Neural-network predictions for possibly hypothetical materials (not simulated directly)

We ran ML-r2SCAN on BeHg$_4$Te$_5$ (No. 82) and found that its E$_{form}$ is -0.24 eV/atom.
When Ti-Si-O-N glass (cation ratio Ti:Si = 59:41, N/(N+O) = 0.42) is calculated with ML-r2SCAN+rVV10 (remark: a learned potential made the glass), the E-modulus is 143 GPa.
We ran ML-r2SCAN+rVV10 on Ni3Sn2GePd2 (I41/amd) and found that its estimated energy band gap is 0.00 eV.
When TiAl(101) on a FeSe$_2$(010) substrate, lattice match 3 is calculated with ML-r2SCAN+rVV10 (remark: this method failed a lab check), the work per unit area to separate the interface into two free surfaces is 2.38 J/m².
We ran ML-r2SCAN on AuBi on amorphous HfSiO4 (remark: a learned potential made the glass) and found that its ideal work of separation with unrelaxed surfaces is 0.15 J/m².
When largely disordered ZrMg on top of a-Al$_2$O$_3$, with 2 interfacial O atoms per nm² is calculated with ML-r2SCAN (remark: a learned potential made the glass), the ideal work of separation with unrelaxed surfaces is 3.22 J/m².
We ran ML-r2SCAN+rVV10 with HSE06 band edges on the Pd(001)/HfO$_2$(101) (tetragonal zirconia structure) interface and found that its E$_c$ − E$_F$ at the interface is 2.96 eV.
We ran ML-r2SCAN on the Al host with Au solute at T = 900 K and found that its Gibbs free energy of grain boundary segregation is -0.43 eV.
We ran ML-r2SCAN with HSE06's shift on Ge–Sb–Te–S glass (20 at.% Ge, 17 at.% Sb, 16 at.% Te and 47 at.% S) (remark: a learned potential made the glass; this method failed a lab check) and found that its estimated E$_g$ (Tauc) is 1.40 eV.
We ran ML-r2SCAN on the (10-14) surface of RaBaPt (R-3m) and found that its H adsorption energy (r2SCAN) is -0.43 eV.
When a (10-10) slab of La3YMn6O18 (P-3c1) is calculated with ML-r2SCAN, the surface energy per unit area is 1.45 J/m².
When a (10-11)-oriented LuGeSe$_3$ surface (No. 162) is calculated with ML-r2SCAN+rVV10, the ionisation energy is 5.83 eV.
When Si-Y-O-N glass (cation ratio Si:Y = 94:6, N/(N+O) = 0.1) is calculated with ML-r2SCAN (remark: a learned potential made the glass), the form. energy is -2.72 eV/atom.
When K$_2$NiPd$_2$Pb$_2$F$_{16}$ (No. 156) is calculated with ML-r2SCAN, the K$_0$ is 46.0 GPa.
When TaSrO$_x$ glass (Ta:Sr = 56:44) is calculated with ML-r2SCAN+rVV10 (remark: a learned potential made the glass), the E-modulus is 68 GPa.
When amorphous P66La14Si13Sr7 oxide is calculated with ML-r2SCAN+rVV10 (remark: a learned potential made the glass), the ρ is 3.17 g/cm³.
When In–Ge–Se glass (38 at.% In, 17 at.% Ge and 45 at.% Se) is calculated with ML-r2SCAN with HSE06's shift (remark: a learned potential made the glass; this method failed a lab check), the estimated E$_g$ (Tauc) is 0.56 eV.
We ran ML-r2SCAN+rVV10 with HSE06 band edges on the Zr$_\text{W}$ defect in W$_2$ZrSe$_6$ (No. 187) (in the growth that favours it most) (remark: further charges may be stable) and found that its formation energy for E$_F$ in the middle of the band gap is 0.79 eV.
When a neutral Ti vacancy in Ti4Ge3 (I4/mmm) (Ti-rich) is calculated with ML-r2SCAN, the formation energy E$_f$ is 2.01 eV.
When WSSe monolayer (S side down) contacted by HfN(100) is calculated with ML-r2SCAN+rVV10, the work of separation without relaxation is 1.42 J/m².
When AlSiLaYO$_x$ glass (Al:Si:La:Y = 34:32:20:14) is calculated with ML-HSE06 (remark: a learned potential made the glass), the estimated bandgap energy with band tails included is 5.62 eV.
When a dilute Cu solute in Ni (No. 194) is calculated with ML-r2SCAN, the solution energy E$_{sol}$ (elemental solute reference) is 0.14 eV.
When PtCu$_4$Au$_3$ (No. 139) is calculated with ML-r2SCAN, the ħω_p is 6.69 eV.
We ran ML-HSE06 + spin-orbit coupling on In0.4375Al0.0625Ga0.5As/In0.5625Al0.4375As on AlAs(001) (remark: this method failed a lab check) and found that its valence band discontinuity ΔE$_v$ (positive if higher in In$_{0.4375}$Al$_{0.0625}$Ga$_{0.5}$As) is 0.17 eV.
We ran ML-HSE06 on a learned potential's paths on interstitial Te diffusion in ordered Zn$_{0.5}$Cd$_{0.5}$Te (No. 26) (path: the easiest) and found that its diffusion energy barrier is 0.23 eV.
When a (30-31)-oriented YV$_2$Al$_3$ surface (No. 191) is calculated with ML-r2SCAN, the surface energy per unit area is 1.75 J/m².
We ran ML-r2SCAN+rVV10 on Si-Al-O-N glass (cation ratio Si:Al = 65:35, N/(N+O) = 0.47) (remark: a learned potential made the glass) and found that its E-modulus is 172 GPa.
When CaIn$_3$AlV (No. 10) is calculated with ML-r2SCAN, the estimated energy band gap is 0.00 eV.
We ran ML-r2SCAN on the (01-1) surface of Rb2MoAs2O9 (P-1) and found that its surface energy per unit area is 0.23 J/m².
We ran ML-r2SCAN+rVV10 on C$_{13}$H$_{18}$BrNO$_2$S (No. 2) and found that its conduction-band effective mass is 6.8 mₑ.
We ran ML-r2SCAN on a (11-20)-oriented BaGeO$_3$ surface (No. 185) and found that its ionisation energy is 4.81 eV.
We ran ML-r2SCAN on the Co host with Be solute at T = 650 K and found that its Gibbs free energy of grain boundary segregation is -0.32 eV.